# Output of a DFT surrogate (not first-principles results)

When SiAl (R3̄m) is calculated with ML-r²SCAN, the mean linear CTE at 300 K is 8.8 10⁻⁶/K.